Task: estimate the ML model of the study of a defect (r2SCAN+rVV10, against HSE06's band edges) result for an interstitial Ca atom in trigonal Ge$_2$As$_2$Se$_5$ (space group P$\bar{3}$m1) (remark: further charges may be stable).
Answer: defect formation energy at mid-gap under the most favorable growth conditions 2.20 eV

Task: estimate the ML-DFT-r2SCAN result for Ti7Fe3SbN12 (space group P4/nmm).
Answer: B$_0$ 199 GPa